Machine-learning estimates, not calculations

ML-r2SCAN+rVV10 run on P63/mcm Zr5Al3C(10-10) on I4/mcm Ba3TiS5(001) (remark: this method failed a lab check: work of separation) finished: work of separation = 1.22 J m-2
ML-r2SCAN+rVV10 run on P42/mnm MoO2 (101) covered by P63/mmc Hf3Al3C5 (0001) finished: work of separation = 3.42 J m-2
ML-r2SCAN+rVV10 run on I4/mcm TiSb2(112) on Fm-3m YH2(111) finished: work of separation = 1.69 J m-2
ML-r2SCAN+rVV10 run on P42/mnm RuO2 (101) covered by Fm-3m ZrB12 (111) finished: work of separation = 3.84 J m-2
ML-r2SCAN+rVV10 run on P-62m Pt2Ge(11-21) on Fm-3m Ni(100) finished: work of separation = 3.7 J m-2
ML-r2SCAN+rVV10 run on P21/c SrBiO3 (010) covered by Fd-3m ZnRh2O4 (110) finished: work of separation = 2.35 J m-2
ML-r2SCAN+rVV10 run on Pca21 HfO2 (110) covered by F-43m BN (110) finished: work of separation = 2.58 J m-2
ML-r2SCAN+rVV10 run on R-3m RbLaSe2 (0001) covered by Fd-3m C (111) finished: work of separation = 0.55 J m-2
ML-r2SCAN+rVV10 run on Pm-3m UO3 (100) covered by P6/mmm YSi2 (10-10) (remark: this method failed a lab check: work of separation) finished: work of separation = 1.68 J m-2
ML-r2SCAN+rVV10 run on Fm-3m Rb2S (110) covered by P4/mmm K2PtCl4 (111) finished: work of separation = 0.42 J m-2
ML-r2SCAN+rVV10 run on P42/mnm TiO2 (100) covered by Fd-3m SrPd2 (100) (remark: this method failed a lab check: work of separation) finished: work of separation = 1.22 J m-2
ML-r2SCAN+rVV10 run on F-43m NbFeSb (100) covered by Fm-3m GeTe (100) finished: work of separation = 2.12 J m-2
ML-r2SCAN+rVV10 run on P63/mmc Pm(0001) on Fm-3m TiC(100) finished: work of separation = 2.64 J m-2
ML-r2SCAN+rVV10 run on R-3m PdCoO2(01-12) on P4/nmm LaCuOSe(102) (remark: this method failed a lab check: work of separation) finished: work of separation = 1.14 J m-2
ML-r2SCAN+rVV10 run on P42/n Zr3Si (100) covered by I4/mcm Cr5B3 (001) finished: work of separation = 4.52 J m-2
ML-r2SCAN+rVV10 run on Pbcn Mo2C (010) covered by Im-3m Ta (111) finished: work of separation = 5.7 J m-2